Surrogate-model predictions

Compound & Space group & System & Functional & Result \\
\hline
monoclinic HfO2 & - & 1NN complex of a single O vacancy with a single Cu interstitial & surrogate HSE06 & binding energy at E_F = the conduction band's bottom 1.47 eV \\
h-BN & P63/mmc & complex of indium substituting for boron and tantalum in place of one boron atom & ML-HSE06 & binding energy of the neutral pair 0.87 eV \\
4H-SiC & - & extra Mn atom between lattice sites as a nearest neighbour of O substituting for C & ML-estimated HSE06 & association energy for O_C(+2) + Mn_i(0) → O_C–Mn_i(+2) 0.78 eV \\
rock-salt MgO & - & Ag substituting for Mg and Na occupying one Mg site side by side & ML-HSE06 & binding energy with the Fermi level at the conduction band's bottom -0.39 eV \\
2H-MoS2 & P63/mmc & complex of Fe replacing a Mo atom and an extra, interstitial Li atom & ML-estimated HSE06 & binding energy (positive if they attract) (between neutral defects) -0.05 eV \\
antiferrodistortive SrTiO3 & - & nearest-neighbour configuration of the C-on-O substitution and Mo substituting for Sr & estimated HSE06 & binding energy when E_F lies at mid-gap 0.36 eV \\
HfSiO4 & I41/amd & complex of F on the O site and P at a Hf site & ML-estimated HSE06 & binding energy with the Fermi level at the valence band's top 0.37 eV \\
β-Si3N4 & - & Mg occupying one Si site and Sr on the Si sublattice side by side & ML-estimated HSE06 & neutral binding energy 1.92 eV \\
β-Ga2O3 & C2/m & Ba substituting for Ga paired with substitutional Y on the Ga sublattice & ML-estimated HSE06 & pair binding energy (Ba_Ga(+1) + Y_Ga(0) → Ba_Ga–Y_Ga(+1)) 0.28 eV \\
silicon & - & Li_i interstitial beside a B_Si substitution & estimated HSE06 & binding energy at E_F = the conduction band's bottom 0.34 eV \\
wurtzite GaN & - & substitutional C on the Ga site immediately neighbouring the Ag-on-Ga substitution & ML-predicted HSE06 & stabilization energy of the pair in Ag_Ga(-2) + C_Ga(+1) → Ag_Ga–C_Ga(-1) 1.58 eV \\
cubic BAs & - & one Mg atom in place of a host B atom adjacent to a single Zr atom replacing B & ML-predicted HSE06 & binding energy in the neutral charge state 2.23 eV \\
zinc-blende CdTe & - & complex of interstitial Be and interstitial H & surrogate HSE06 & fixed-charge binding energy (q = +3) -0.51 eV \\
α-Al2O3 & - & Zr_Al-C_i complex & surrogate HSE06 & binding energy of the pair in charge state +5 -1.64 eV \\
cubic GaP & - & C on P's site next to Nb on Ga's site & ML-predicted HSE06 & pair binding energy (C_P(-1) + Nb_Ga(+2) → C_P–Nb_Ga(+1)) 0.9 eV \\
argutite (GeO2) & - & Be substituting for Ge paired with Si in place of one O atom & ML-estimated HSE06 & binding energy, neutral complex from neutral partners 4.84 eV \\
baddeleyite (ZrO2) & - & scandium in place of one zirconium atom paired with a beryllium atom at an interstitial site & ML-HSE06 & pair binding energy at total charge +1 0.77 eV \\
hexagonal La2O3 & P-3m1 & substitutional fluorine on the oxygen sublattice next to zirconium substituting for lanthanum & estimated HSE06 & binding energy (positive if they attract) (F_O(+1) + Zr_La(-1) → F_O–Zr_La(0)) 0.35 eV \\
wurtzite ZnO & P63mc & Br_O-Sn_Zn pair & estimated HSE06 & binding energy (positive if they attract) (Br_O(+1) + Sn_Zn(+1) + e⁻ → Br_O–Sn_Zn(+1)) -0.4 eV \\
α-quartz SiO2 & - & interstitial Na atom directly beside an extra Na atom between lattice sites & surrogate HSE06 & binding energy associated with Na_i(-1) + Na_i(+1) → Na_i–Na_i(0) 2.23 eV \\
HfZrO4 & Pc & K_Zr-Sr_Hf complex, an ordered alloy & ML-HSE06 & pair binding energy (K_Zr(-1) + Sr_Hf(0) → K_Zr–Sr_Hf(-1)) 1.13 eV \\
In0.5Ga0.5As, with In and Ga in alternate (001) planes (the real alloy is mostly random) & - & Cu-on-In substitution and a single Ge atom replacing In side by side & ML-estimated HSE06 & binding energy for all-neutral constituents 0.86 eV \\
diamond & - & B-on-C substitution and an interstitial Fe atom on neighbouring sites & surrogate HSE06 & binding energy with pair and constituents neutral 5.19 eV \\
zinc-blende AlAs & - & Mo on the Al site paired with Se replacing an As atom & ML-estimated HSE06 & equilibrium binding energy at the conduction band's bottom 0.88 eV \\